Estimated by a model fitted to DFT

formula; symmetry; system; functional; result
SiC; P63mc; As migration by the interstitial mechanism, 4H, charge -1; estimated HSE06; migration energy 1.92 eV
In0.5Ga0.5As, with In and Ga in alternate (001) planes (the real alloy is mostly random); -; Fe in interstitial configuration in the 0 charge state; estimated r2SCAN; hopping barrier for long-range diffusion 0.35 eV
rock-salt TiN; -; Br_Ti + V_Ti complex; surrogate r2SCAN; migration barrier 3.89 eV
ZrN; Fm-3m; vacancy-mediated As diffusion, rock-salt, on N's site, paired with a vacancy of N; ML-estimated r2SCAN; migration energy 3.9 eV
HfSiO4; I41/amd; P_O–V_O pair [+3], zircon-type; surrogate r2SCAN; migration barrier 2.6 eV
GaP; F-43m; Sb_int carrying total charge +1, zinc-blende; ML-estimated r2SCAN; migration barrier 0.87 eV
SiGe, ordered as zinc blende (the real alloy is random); -; interstitial Zr, q = +4; surrogate r2SCAN; hopping barrier for long-range diffusion 1.94 eV
BAs; F-43m; Sb migration by the interstitial mechanism, zinc-blende, charge +3; ML-predicted HSE06; activation energy for migration 2.76 eV
SnO; P4/nmm; vacancy-mediated Te diffusion, tetragonal, on O's site, paired with a vacancy of O, charge +2; ML-estimated r2SCAN; activation energy for migration 1.92 eV
germanium; -; Fe substituting Ge and migrating via a Ge vacancy carrying total charge 0; ML-predicted r2SCAN; migration barrier 1.02 eV
In2O3; Ia-3; Cd on In moving with a neighbouring V_In in charge state -4, bixbyite; ML-estimated r2SCAN; migration barrier 2.13 eV
Si3N4; -; Au interstitial [0], β-phase; surrogate r2SCAN; energy barrier for diffusion (excluding formation) 0.25 eV
Al2O3; R-3c; interstitial Au diffusion, corundum, charge +3; ML-r2SCAN; migration barrier 2.8 eV
β-Ga2O3; -; Ag_i in charge state +2; estimated HSE06; long-range migration barrier 0.34 eV
zinc-blende CdTe; -; F atom at an interstitial site in the -1 charge state; estimated HSE06; migration barrier 0.91 eV
ZnS; -; +3 state of La on interstitial sites, zinc-blende; ML-HSE06; migration barrier 1.33 eV